Estimates for ideal, clean interfaces

Within ML-r2SCAN+rVV10, P63/mmc Re(0001) on R-3m TlBiS2(0001) (remark: this method failed a lab check: work of separation) is found to have a W_sep of 0.7 J m⁻².

Within ML-r2SCAN+rVV10, Na(110)/HfSiO4(101) (remark: this method failed a lab check: a work of adhesion's change between two substrates) is found to have a W_sep of 1.05 J m⁻².

BaWO4(001) covered by YPt3(110) was studied in ML-r2SCAN+rVV10 (remark: this method failed a lab check: work of separation), where its W_sep equals 1.06 J m⁻².

BaPdS2(110) covered by MoP(10-11) was studied in ML-r2SCAN+rVV10 (remark: this method failed a lab check: work of separation), where its W_sep equals 1.67 J m⁻².

Within ML-r2SCAN+rVV10, ScNbO4(110) covered by NbAs(001) (remark: this method failed a lab check: work of separation) is found to have a W_sep of 1.62 J m⁻².

Within ML-r2SCAN+rVV10, Pt3Sn(111) on ZrO2(001) (baddeleyite structure) (remark: this method failed a lab check: a work of adhesion's change between two substrates) is found to have a W_sep of 1.16 J m⁻².

Within ML-r2SCAN+rVV10, Ru(0001)/WSi2(001) (remark: this method has passed no lab check, and failed one on pairs that react) is found to have a W_sep of 4.63 J m⁻².

Within ML-r2SCAN+rVV10, CuBSe2(110) covered by Cr(100) (remark: this method failed a lab check: work of separation) is found to have a W_sep of 2.54 J m⁻².

Within ML-r2SCAN+rVV10, Cu2ZnGeSe4(001) covered by orthorhombic SrZrO3(001) is found to have a W_sep of 0.7 J m⁻².

Within ML-r2SCAN+rVV10, Pb(111) covered by ErSb(100) is found to have a W_sep of 0.82 J m⁻².

Within ML-r2SCAN+rVV10, CrB4(101) covered by K(100) is found to have a W_sep of 1.29 J m⁻².

Within ML-r2SCAN+rVV10, HfO2(010) (Pbca) covered by ScSi(001) (remark: this method failed a lab check: work of separation) is found to have a W_sep of 1.83 J m⁻².